Machine-learning estimates, not calculations

## A15 Nb3Te(100) on top of body-centered tetragonal In(110)
ML-predicted r2SCAN+rVV10 results
work of separation: 2.4 J/m²

## α-Pt2Si(101) on top of cubic TbHg(100)
ML-predicted r2SCAN+rVV10 results
work of separation: 3.6 J/m²

## C15 HfMo2(100) on top of cubic KMgF3(100)
ML-predicted r2SCAN+rVV10 results
remark: this method failed a lab check: work of separation
work of separation: 1.1 J/m²

## Fd-3m LaMg2(100) on Pnnm In4Se3(010)
ML-predicted r2SCAN+rVV10 results
remark: this method failed a lab check: work of separation
work of separation: 1.6 J/m²

## hexagonal V2AlC(10-10) on top of tetragonal Zr2Si(101)
ML-predicted r2SCAN+rVV10 results
work of separation: 2.4 J/m²

## hexagonal Ru7B3(10-10) on top of rhombohedral Ga2O3(01-12)
ML-predicted r2SCAN+rVV10 results
remark: this method failed a lab check: work of separation
work of separation: 1.9 J/m²

## B2 TbMg(100) on top of tetragonal V8N(110)
ML-predicted r2SCAN+rVV10 results
work of separation: 3.2 J/m²

## rock-salt TbN(100) on top of cubic ZnS(100)
ML-predicted r2SCAN+rVV10 results
work of separation: 1.1 J/m²

## hexagonal CuS(0001) on top of bcc W(100)
ML-predicted r2SCAN+rVV10 results
work of separation: 4.5 J/m²

## half-Heusler LiAlSi(110) on top of cubic InSb(110)
ML-predicted r2SCAN+rVV10 results
work of separation: 0.8 J/m²

## tetragonal VNi3(001) on top of vacancy-ordered double perovskite Cs2ZrCl6(110)
ML-predicted r2SCAN+rVV10 results
remark: this method failed a lab check: work of separation
work of separation: 0.5 J/m²

## rock-salt LaBi(100) on top of orthorhombic BaGeO3(001)
ML-predicted r2SCAN+rVV10 results
remark: this method failed a lab check: work of separation
work of separation: 0.9 J/m²

## cubic Pd3Sn(110) on top of cubic Cu3NbSe4(110)
ML-predicted r2SCAN+rVV10 results
remark: this method failed a lab check: work of separation
work of separation: 1.5 J/m²

## Pb(001) on IrO2(101) (rutile structure)
ML-predicted r2SCAN+rVV10 results
remark: this method has passed no lab check, and failed one on pairs that react
work of separation: 1.7 J/m²

## P63/mcm Y5Si3(10-10) on Pnnm CaCl2(100)
ML-predicted r2SCAN+rVV10 results
remark: this method failed a lab check: work of separation
work of separation: 0.9 J/m²

## hexagonal WC(11-20) on top of orthorhombic ScGe2(001)
ML-predicted r2SCAN+rVV10 results
work of separation: 3.2 J/m²

## P4/nmm PaAs2(001) on I-4 ZnGa2Te4(001)
ML-predicted r2SCAN+rVV10 results
remark: this method failed a lab check: work of separation
work of separation: 0.7 J/m²

## 1T-PdTe2(0001) on top of rhombohedral KYS2(0001)
ML-predicted r2SCAN+rVV10 results
remark: this method failed a lab check: work of separation
work of separation: 0.3 J/m²

## 6H SiC(10-10) on top of tetragonal PbF4(001)
ML-predicted r2SCAN+rVV10 results
work of separation: 3.5 J/m²

## fcc Al(100) on top of hexagonal MoC(10-11)
ML-predicted r2SCAN+rVV10 results
work of separation: 3.5 J/m²

## cubic NiAl(111) on top of β-BaO2H2(001)
ML-predicted r2SCAN+rVV10 results
remark: this method failed a lab check: work of separation
work of separation: 1.5 J/m²

## cubic CsPbF3(110) on top of chalcopyrite CuAlTe2(110)
ML-predicted r2SCAN+rVV10 results
work of separation: 0.8 J/m²

## Im-3m Li(111) on Cmcm Gd3NbO7(111)
ML-predicted r2SCAN+rVV10 results
remark: this method failed a lab check: work of separation
work of separation: 1.8 J/m²

## orthorhombic Ag3Sn(001) on top of body-centered tetragonal In(110)
ML-predicted r2SCAN+rVV10 results
work of separation: 1.2 J/m²